Compound; Space group; Method; c-axis hole mass m_h,c [m₀]
RbScPo2; R-3m; ML-r2SCAN+rVV10; 2.81
tetragonal GeOSe; P4̄, No. 81; ML-r2SCAN+rVV10; 1.79
LiTlSnF6; P-31c; ML-r2SCAN+rVV10; 0.95
S2P2O7; C2/c; ML-r2SCAN+U; 4.3